Machine-learning estimates, not calculations

ML-predicted r2SCAN+rVV10 gives P6/mmm YCu5(0001) on R-3 ZnTiO3(0001) (remark: this method failed a lab check: work of separation) an ideal work of separation of 2.46 J m-2. ML-predicted r2SCAN+rVV10 gives RuAl(110) on top of MoO2(010) (remark: this method has passed no lab check, and failed one on pairs that react) an ideal work of separation of 2.58 J m-2. ML-predicted r2SCAN+rVV10 gives CuZn(110) on top of NaTaO3(001) (remark: this method failed a lab check: a work of adhesion's change between two substrates) an ideal work of separation of 0.78 J m-2. ML-predicted r2SCAN+rVV10 gives PdAs2(100) grown on TiRu(100) an ideal work of separation of 3.51 J m-2.